Calculated results with some random noise added

1. BN (P63/mmc), C migration by the vacancy mechanism, hexagonal, on N's site, paired with a vacancy of N, charge 0: approximate HSE06 migration barrier (in all three dimensions) 6.19 eV
2. zinc-blende CdTe, interstitially diffusing Cu, q = +1: approximate HSE06 migration barrier (in all three dimensions) 0.39 eV